Predictions of a model fitted to DFT for real and hypothetical materials (not first-principles results):

R-3c LaCuO3(11-20) on Fm-3m ThP(100)
functional: ML-r²SCAN+rVV10
remark: this method failed a lab check
work of interfacial separation: 4.75 J/m^2

Sc3InN(100) (Pm-3m) with a MgTi2O5(001) (Cmcm) overlayer, lattice match 4
functional: ML-r²SCAN+rVV10
remark: this method failed a lab check
work of interfacial separation: 2.51 J/m^2

CaPtF6(10-11) (R-3) with a La2Si2O7(011) (P21/c) overlayer
functional: ML-r²SCAN+rVV10
remark: this method failed a lab check
work of interfacial separation: 1.15 J/m^2

Sr3BiN(100) (Pm-3m) with a HfZrO4(001) (P21) [ferroelectric hafnia (100)] overlayer
functional: ML-r²SCAN+rVV10
remark: this method failed a lab check
work of interfacial separation: 1.76 J/m^2

BaS3(101) (P-421m) with a TaIr3(111) (Pm-3m) overlayer
functional: ML-r²SCAN+rVV10
remark: this method failed a lab check
work of interfacial separation: 2.55 J/m^2

CaSb2O6(10-12) (P-31m) with a Pd2Si(10-10) (P-62m) overlayer
functional: ML-r²SCAN+rVV10
remark: this method failed a lab check
work of interfacial separation: 1.80 J/m^2

Ba2ZrO4(001) (I4/mmm) with a CaNb2O4(010) (Pbcm) overlayer
functional: ML-r²SCAN+rVV10
remark: this method failed a lab check
work of interfacial separation: 1.36 J/m^2

Ga2AsP(100) (P-4m2) [zincblende (110)] with a Sr2Nb5O9(001) (P4/mmm) overlayer
functional: ML-r²SCAN+rVV10
remark: this method failed a lab check
work of interfacial separation: 0.96 J/m^2

Fm-3m ZrN(100) on P-3m1 Ge2Sb2Te5(0001)
functional: ML-r²SCAN+rVV10
remark: this method failed a lab check
work of interfacial separation: 0.99 J/m^2

P6/mmm YCu5(11-21) on P4/mmm TiAl(001), fit 4
functional: ML-r²SCAN+rVV10
remark: this method failed a lab check
work of interfacial separation: 3.77 J/m^2

Pnma SrHfO3(001) on I-42d ZnCN2(110)
functional: ML-r²SCAN+rVV10
remark: this method failed a lab check
work of interfacial separation: 1.28 J/m^2

C2/m Sr2Ru3O10(110) on Imma Zn2SnO4(001) [spinel (100)], fit 3
functional: ML-r²SCAN+rVV10
remark: this method failed a lab check
work of interfacial separation: 1.28 J/m^2

CaO(100) (Fm-3m) with a PtSi(100) (Pnma) overlayer, lattice match 2
functional: ML-r²SCAN+rVV10
remark: this method failed a lab check
work of interfacial separation: 1.49 J/m^2

BiAlO3(11-20) (R3c) with a SrF2(110) (Fm-3m) overlayer
functional: ML-r²SCAN+rVV10
remark: this method failed a lab check
work of interfacial separation: 0.98 J/m^2

CdTe(111)B (F-43m) with a MgPd(110) (Pm-3m) overlayer
functional: ML-r²SCAN+rVV10
remark: this method failed a lab check
work of interfacial separation: 1.26 J/m^2

SrMnO3(100) (Pm-3m) with a Nb(100) (Im-3m) overlayer
functional: ML-r²SCAN+rVV10
remark: this method failed a lab check
work of interfacial separation: 5.38 J/m^2